# Machine-learning estimates for possibly hypothetical materials (not first-principles results)

- LaMn₃ [Pm3̄m]: ML-r2SCAN meta-GGA size of the spin polarisation at Fermi level 0.0 %
- CuAl2Te3S [P1]: ML-r2SCAN meta-GGA elastic constant (C66) 20.2 GPa